Zr(0001) in contact with rutile-structured TiO2(100); ML-r²SCAN+rVV10 with HSE06 band edges; electron injection barrier: 0.31 eV
Pb(001) in contact with BaF2(110); ML-r²SCAN+rVV10 with HSE06 band edges; electron injection barrier: 4.00 eV
Fe(110) in contact with SrMoO4(001); ML-r²SCAN+rVV10 with HSE06 band edges; electron injection barrier: 0.86 eV
Al3Sc(111) on CdF2(111) (fluorite structure); ML-r²SCAN+rVV10 with HSE06 band edges; electron injection barrier: 0.08 eV
Cu3Au(111) in contact with diamond-structured C(111); ML-r²SCAN+rVV10 with HSE06 band edges; electron injection barrier: 3.81 eV
Ag(001) in contact with zinc blende-structured BN(110); ML-r²SCAN+rVV10 with HSE06 band edges; electron injection barrier: 1.97 eV
Pd(001) in contact with LaInO3(001); ML-r²SCAN+rVV10 with HSE06 band edges; electron injection barrier: 2.07 eV
Ti(0001) in contact with rutile-structured SiO2(110); ML-r²SCAN+rVV10 with HSE06 band edges; electron injection barrier: 3.35 eV
Ni(001) in contact with InTaO4(−111); ML-r²SCAN+rVV10 with HSE06 band edges; electron injection barrier: 2.01 eV
Zn(0001) in contact with Al-terminated LiAlO2(101); ML-r²SCAN+rVV10 with HSE06 band edges; electron injection barrier: 2.74 eV
AgMg(110) in contact with ZrO2-terminated BaZrO3(001); ML-r²SCAN+rVV10 with HSE06 band edges; electron injection barrier: 0.91 eV
NiAl(110) on BaWO4(001) (scheelite structure); ML-r²SCAN+rVV10 with HSE06 band edges; electron injection barrier: 1.81 eV
Ta(110) in contact with Sr-terminated SrHfO3(010); ML-r²SCAN+rVV10 with HSE06 band edges; electron injection barrier: 1.19 eV
Ru(0001) in contact with Sn-terminated SrSnO3(010); ML-r²SCAN+rVV10 with HSE06 band edges; electron injection barrier: 0.97 eV
RuAl(110) in contact with Li3PO4(110); ML-r²SCAN+rVV10 with HSE06 band edges; electron injection barrier: 4.46 eV
Sn(100) on Zr-ended SrZrO3(010) (orthorhombic perovskite structure); ML-r²SCAN+rVV10 with HSE06 band edges; electron injection barrier: 1.74 eV
Pt3Sn(111) on Li2SiO3(100) (lithium metasilicate structure); ML-r²SCAN+rVV10 with HSE06 band edges; electron injection barrier: 3.95 eV
Ni(001) in contact with InTaO4(010); ML-r²SCAN+rVV10 with HSE06 band edges; electron injection barrier: 1.78 eV
Rh(001) in contact with MgF2(110); ML-r²SCAN+rVV10 with HSE06 band edges; electron injection barrier: 3.33 eV
Co(0001) in contact with CaF2(111); ML-r²SCAN+rVV10 with HSE06 band edges; electron injection barrier: 3.79 eV
V(110) in contact with AlPO4(10−12); ML-r²SCAN+rVV10 with HSE06 band edges; electron injection barrier: 2.77 eV
Al(001) in contact with rutile-structured SiO2(100); ML-r²SCAN+rVV10 with HSE06 band edges; electron injection barrier: 2.30 eV
K(110) on GaN(11−20) (wurtzite structure); ML-r²SCAN+rVV10 with HSE06 band edges; electron injection barrier: 0.61 eV
Os(0001) in contact with TeO2(101); ML-r²SCAN+rVV10 with HSE06 band edges; electron injection barrier: 1.97 eV
Ag(111) on LiYF4(112) (scheelite structure); ML-r²SCAN+rVV10 with HSE06 band edges; electron injection barrier: 4.11 eV
Cd(0001) in contact with La-terminated La2SiO5(010); ML-r²SCAN+rVV10 with HSE06 band edges; electron injection barrier: 2.31 eV
Rh(111) on SrF2(110) (fluorite structure); ML-r²SCAN+rVV10 with HSE06 band edges; electron injection barrier: 4.37 eV
Cu3Au(111) in contact with BeAl2O4(101); ML-r²SCAN+rVV10 with HSE06 band edges; electron injection barrier: 4.81 eV
Ir(001) on ZnGa2O4(001) (spinel structure); ML-r²SCAN+rVV10 with HSE06 band edges; electron injection barrier: 1.43 eV
Ta(110) in contact with Na2O(111); ML-r²SCAN+rVV10 with HSE06 band edges; electron injection barrier: 2.33 eV
Pb(111) in contact with B2O3(01−11); ML-r²SCAN+rVV10 with HSE06 band edges; electron injection barrier: 2.64 eV
CoAl(110) on ZnF2(110) (rutile structure); ML-r²SCAN+rVV10 with HSE06 band edges; electron injection barrier: 1.40 eV